In place of calculations or measurements, all entries below give a machine-learned model's estimate of what the named method would yield. Some random noise has been added.

In surrogate r2SCAN, the separation energy per unit area (after relaxation, impurity kept on the side that minimizes the energy) associated with Co(0001) on Ti-ended tetragonal perovskite-type PbTiO3(100) with Ti at 3.1 atoms per nm² between them (remark: not checked against measurements) is about 2.62 J/m².
If surrogate r2SCAN+rVV10 is used for Sr-ended SrHfO3(101) (orthorhombic perovskite structure) coated with Rh(111), with a sheet density of 9.0e14 B atoms per cm² at the boundary (remark: this method failed a lab check: a work of adhesion's change between two substrates), the resulting work of adhesion (energy per area to part the interface into relaxed surfaces, leaving the impurity where the energy is lower) is about 2.8 J/m2.
For Os(0001) on ZrO2(101) (tetragonal zirconia structure) with an amount of P equivalent to 0.86 ML between them (remark: not checked against measurements), the relaxed interfacial work of separation expected from surrogate r2SCAN is 0.1 J/m².
The surrogate r2SCAN+rVV10 number for the relaxed separation energy per unit area of Ag(111)/anti-rutile-type Ti2N(101) with H at 3.5 atoms per nm² between film and substrate (remark: this method has passed no lab check, and failed one on pairs that react) is 1.90 J/m².
The short answer is that the surrogate r2SCAN+rVV10 film-substrate work of separation (including relaxation, with the impurity remaining on the surface where it is more stable) for the Pd(111)/RuO2(110) (rutile structure) interface after the addition of 6.4 atoms of N per square nanometre (remark: this method has passed no lab check, and failed one on pairs that react) is 2.0 J/m2.
For an overlayer of Sn(100) on corundum-type Al2O3(0001) with 1.33 ML of F at the buried interface (remark: this method failed a lab check: a work of adhesion's change between two substrates), the work of separation after relaxation at the surrogate r2SCAN+rVV10 level of theory is about 1.3 J/m².
Checked the surrogate r2SCAN+rVV10 relaxed adhesion energy (work per area to split the interface, minimized over which surface keeps the impurity) for the Cr(110)/Ta2O5(111) (B-type pentoxide structure) junction incorporating Cl at an areal density of 5.0 nm^-2 (remark: this method failed a lab check: a work of adhesion's change between two substrates) and got 0.5 J/m2.
The surrogate r2SCAN+rVV10 result for the relaxed film-substrate work of separation of NiGe(210) (MnP structure) covered first with 12.0 atoms/nm² of Cl and then with Cu(111) (remark: this method has passed no lab check, and failed one on pairs that react) is 1.2 J/m².
If surrogate r2SCAN is used for an interface holding a sheet density of 4.0e14 P atoms per cm² between Tl(0001) and B-ended aluminium diboride-type TaB2(0001) (remark: not checked against measurements), the resulting work of separation after relaxation is 0.91 J/m2.
For Mo(110)/CrB-type NbB(111) with F at an areal density of 12.6 nm^-2 between film and substrate (remark: this method has passed no lab check, and failed one on pairs that react), the surrogate r2SCAN+rVV10 work of separation (relaxed, with the impurity staying on whichever surface gives the lower energy) is about 1.4 J/m².
The surrogate r2SCAN+rVV10 data give the impurity-modified work of separation for a film of RuAl(110) on fluorite-type CaF2(110) with 0.58 ML of Al at the interface (remark: this method failed a lab check: a work of adhesion's change between two substrates) as 0.7 J/m².
Our surrogate r2SCAN+rVV10 estimate of the work of separation after relaxation for a film of K(110) on rhombohedral perovskite-type LaAlO3(11-20) with F at an areal density of 9.9 nm^-2 at the interface (remark: this method failed a lab check: a work of adhesion's change between two substrates) is about 0.8 J/m².
